Machine-learning estimates, not calculations

lithium(110) on Sr-ended strontium hafnate (101) was studied in surrogate r2SCAN+rVV10 (remark: this method failed a lab check: a work of adhesion's change between two substrates), where its interfacial cleavage energy equals 0.91 J m-2.
Within surrogate r2SCAN+rVV10, P-4m2 InGaAs2(001) [zincblende (100)] on P-3m1 BaMg2Sb2(0001) is found to have a work of separation (WoS) of 0.96 J m-2.
a film of Ti2Se(010) on SrMg(100) was studied in surrogate r2SCAN+rVV10, where its work of separation (WoS) equals 1.76 J m-2.
Within surrogate r2SCAN+rVV10, P4/mmm BaNb7O9(001) on Fm-3m CaTe(100) (remark: this method failed a lab check: work of separation) is found to have a work of separation (WoS) of 0.59 J m-2.
Within surrogate r2SCAN+rVV10, a film of Ga4GeO8(001) on TiPtGe(110) is found to have a work of separation (WoS) of 2.36 J m-2.
a film of rhombohedral gallium oxide (0001) on Bi2GeTe4(0001) was studied in surrogate r2SCAN+rVV10, where its work of separation (WoS) equals 0.36 J m-2.
Within surrogate r2SCAN+rVV10, a film of PrCd(100) on silver(100) is found to have a work of separation (WoS) of 2.01 J m-2.
a film of potassium magnesium hydride (100) on tetragonal zirconia(001) was studied in surrogate r2SCAN+rVV10, where its work of separation (WoS) equals 0.37 J m-2.
a film of PrCd(110) on TmNiSb(110) was studied in surrogate r2SCAN+rVV10 (remark: this method failed a lab check: work of separation), where its work of separation (WoS) equals 1.99 J m-2.
Within surrogate r2SCAN+rVV10, a film of titanium silicon carbide (0001) on cobalt monoboride (001) is found to have a work of separation (WoS) of 6.1 J m-2.
Within surrogate r2SCAN+rVV10, a film of platinum(110) on NbPd3(112) is found to have a work of separation (WoS) of 4.37 J m-2.
Within surrogate r2SCAN+rVV10, a film of lead sulfide (111) on vanadium pentoxide (001) is found to have a work of separation (WoS) of 0.46 J m-2.
Within surrogate r2SCAN+rVV10, P4/mmm CoPt(101) on Pbcn W2C(010) is found to have a work of separation (WoS) of 4.8 J m-2.
Within surrogate r2SCAN+rVV10, a film of chromium tetraboride (101) on TbMg(100) is found to have a work of separation (WoS) of 3.71 J m-2.
Within surrogate r2SCAN+rVV10, a film of tin(101) on sodium yttrium sulfide (0001) (remark: this method failed a lab check: work of separation) is found to have a work of separation (WoS) of 0.33 J m-2.
Within surrogate r2SCAN+rVV10, a film of Ru5Si3(010) on nickel(100) is found to have a work of separation (WoS) of 4.3 J m-2.
a film of ditantalum boride (001) on Cu2SnTe3(010) was studied in surrogate r2SCAN+rVV10, where its work of separation (WoS) equals 2.53 J m-2.
Within surrogate r2SCAN+rVV10, a film of PrPt2(111) on ScPd3(111) is found to have a work of separation (WoS) of 3.24 J m-2.
Within surrogate r2SCAN+rVV10, a film of AlB2-type yttrium disilicide (11-20) on HoHg(111) is found to have a work of separation (WoS) of 1.99 J m-2.
P6/mmm YCu5(10-10) on Pnma TcP3(100) was studied in surrogate r2SCAN+rVV10 (remark: this method failed a lab check: work of separation), where its work of separation (WoS) equals 2.61 J m-2.
Within surrogate r2SCAN+rVV10, R-3m B6O(0001) on P63/mmc BN(0001) is found to have a work of separation (WoS) of 0.45 J m-2.
a film of scandium monosilicide (010) on TiGa3(101) was studied in surrogate r2SCAN+rVV10, where its work of separation (WoS) equals 2.11 J m-2.
a film of PdCu3(100) on Ca3SnO(110) was studied in surrogate r2SCAN+rVV10 (remark: this method failed a lab check: work of separation), where its work of separation (WoS) equals 1.69 J m-2.
P42/mnm TaO2(100) on Pbcn MgNb2O6(100) was studied in surrogate r2SCAN+rVV10 (remark: this method failed a lab check: work of separation), where its work of separation (WoS) equals 0.85 J m-2.
a film of niobium-tin(110) on Ti2GaN(10-10) was studied in surrogate r2SCAN+rVV10, where its work of separation (WoS) equals 2.9 J m-2.
a film of NbAu2(11-20) on cobalt(II,III) oxide (110) was studied in surrogate r2SCAN+rVV10 (remark: this method failed a lab check: work of separation), where its work of separation (WoS) equals 2.51 J m-2.
Within surrogate r2SCAN+rVV10, a film of platinum manganese (001) on tetragonal yttrium disilicide (001) is found to have a work of separation (WoS) of 4.24 J m-2.
Within surrogate r2SCAN+rVV10, Pb(001) on SiC(110) (zinc blende structure) (remark: this method failed its lab check) is found to have an interfacial cleavage energy of 1.38 J m-2.
Within surrogate r2SCAN+rVV10, a film of HoRh(110) on rhombohedral indium monoselenide (0001) (remark: this method failed a lab check: work of separation) is found to have a work of separation (WoS) of 1.34 J m-2.
a film of lanthanum indate (110) on Ba5Nb4O15(0001) was studied in surrogate r2SCAN+rVV10, where its work of separation (WoS) equals 1.17 J m-2.
Within surrogate r2SCAN+rVV10, Pbcn FeAl3Si2(001) on Pnnm In4Se3(010) (remark: this method failed a lab check: work of separation) is found to have a work of separation (WoS) of 1.01 J m-2.
Within surrogate r2SCAN+rVV10, iridium(001) on tungsten disilicide (001) (remark: this method has passed no lab check, and failed one on pairs that react) is found to have an interfacial cleavage energy of 5.39 J m-2.